Estimates, from a fitted model

# ML-estimated work function [eV]; ML-estimated enthalpy of formation from the elements [eV/atom]; ML-estimated thermal expansion coefficient α [10⁻⁶/K]
CH6NSnO3: 4.94 -0.75 23
GaSiTe: 4.83 -0.36 9
BaGaInS4: 4.90 -1.4 12
Ca2CIN2: 4.21 -1.2 16